Learned estimates of DFT results

ZnB3ON3 in P1, Ir substituting for B (Ir_B) by an ML model of the study of a defect (r2SCAN, against HSE06's band edges) (remark: further charges may be stable) => E_form (mid-gap Fermi level, growth conditions favoring the defect) 5.8 eV